Estimates for ideal, clean interfaces

Q: What does estimated r2SCAN+rVV10 give for I4₁/amd yttrium disilicide (001) on Pmmn Cu₃Sn (021)?
A: The ideal work of separation (W_sep) is 2.06 J m-2.

Q: What does estimated r2SCAN+rVV10 give for I4₁/amd dimolybdenum nitride (001) on Fm3̄m palladium (100)?
A: The ideal work of separation (W_sep) is 3.83 J m-2.

Q: What does estimated r2SCAN+rVV10 give for Pm-3m PdCu3(100) on P21 HfZrO4(001) [ferroelectric hafnia (100)] (remark: this method failed a lab check: work of separation)?
A: The ideal work of separation (W_sep) is 1.41 J m-2.

Q: What does estimated r2SCAN+rVV10 give for Cmcm barium zinc oxysulfide (010) on F4̄3m aluminum phosphide (100)?
A: The ideal work of separation (W_sep) is 0.73 J m-2.